# Values estimated by a neural network for possibly hypothetical materials

Nb2PtAl(01-18) (space group R3m) / ML-r2SCAN / surface energy: 2.2 J/m^2
amorphous 27.4Ta2O5-40.8SiO2-31.8HfO2 (mol%) / ML-r2SCAN+rVV10 (remark: a learned potential made the glass) / elastic modulus: 85 GPa
ZrZn/Ge(100) stack / ML-r2SCAN / areal energy density of the interface: -0.1 J/m^2
amorphous Si10Ge90 / ML-r2SCAN+D3 (remark: a learned potential made the glass) / estimated electronic gap not counting tail states: 1.4 eV
Cd2SnSiP4 (space group I-4), Al-for-Sn substitution, optimal growth conditions for forming the defect / ML-r2SCAN with HSE06 band edges (remark: further charges may be stable) / defect formation energy at mid-gap: 0.1 eV
K6AlP3 (space group P6_3/m) / ML-r2SCAN / bulk modulus K: 19 GPa
CuPbO2 (space group R-3m) / ML-r2SCAN / rigidity modulus: 19 GPa
GaSb/In0.4375Al0.375Ga0.1875P on InP(001) / ML-HSE06 with spin–orbit coupling (remark: this method failed a lab check) / valence-band edge of GaSb above that of In0.4375Al0.375Ga0.1875P: 1.3 eV
amorphous Al51La26Ta23 oxide / ML-r2SCAN+rVV10 (remark: a learned potential made the glass) / ΔE_form: -3.3 eV per atom
TiNb4Sn(151) (space group Cmmm) / ML-r2SCAN / workfunction: 4.3 eV
As2XeBr7Cl7 (space group C222_1) / ML-r2SCAN+rVV10 / m_h: 5 m₀
In2WO5 (space group P-1) / ML-r2SCAN / E_form: -1.9 eV per atom